# Values estimated by a neural network for known or invented materials (not first-principles results)

orthorhombic ZrSn<sub>3</sub>(010) in Pmmn by ML-RPBE → E<sub>ads</sub>(O) from RPBE -0.35 eV
KTaO<sub>3</sub>/PbTi<sub>0.25</sub>Ge<sub>0.75</sub>O<sub>3</sub> on a (001) KTaO<sub>3</sub> substrate by an ML model of a dielectric-dependent hybrid + spin-orbit coupling (remark: this method failed a lab check) → conduction band step from KTaO<sub>3</sub> to PbTi<sub>0.25</sub>Ge<sub>0.75</sub>O<sub>3</sub> -0.18 eV
amorphous (HfO<sub>2</sub>)<sub>0.646</sub>(Al<sub>2</sub>O<sub>3</sub>)<sub>0.22</sub>(ZrO<sub>2</sub>)<sub>0.134</sub> by ML-r2SCAN with HSE06's shift (remark: a learned potential made the glass; this method failed a lab check) → predicted Tauc optical gap 5.51 eV
C12H8Br2N2O2 in P21/c by ML-r2SCAN+rVV10 → effective mass of holes 5.2 m_0